A fitted model's guesses for real and hypothetical materials (not simulated directly):

monoclinic AsBa6PdSe7Te2 (P2_1) by ML-r2SCAN+rVV10 -> shear modulus 17.2 GPa
TiSi2(001) [Cmcm] on an AgCd2GaS4(100) [Pmn2_1] substrate by ML-r2SCAN+rVV10 with HSE06 band edges (remark: this method failed a lab check) -> electron barrier 0.38 eV
monoclinic BaIn2O4 (P2_1/m), Mg-for-In substitution by ML-r2SCAN with HSE06 band edges (remark: further charges may be stable) -> transition level above valence band (0/-1) 0.98 eV
monoclinic CoCuO3Te (C2/c) by ML-r2SCAN and HSE06 -> static dielectric constant 10.4